According to ML-r²SCAN+rVV10, amorphous Nb53Ta40Te7 oxide (remark: a learned potential made the glass) has a volumetric mass density of 5.5 g/cm³.
At the ML-DD-RSH-CAM level, a Te monovacancy in CdTe2Zn [No. 122] (remark: further charges may be stable) shows a (0/1-) thermodynamic transition level above the valence band edge of 1.9 eV.
According to ML-r²SCAN+rVV10, the Sn (100)/N-terminated antiperovskite-type Ti3AlN (001) interface (remark: this method failed a lab check) has a separation work of 1.6 J/m2.
According to ML-r²SCAN, amorphous Ca39Co37Y12Si12 oxide (remark: a learned potential made the glass) has a DC dielectric constant of 13.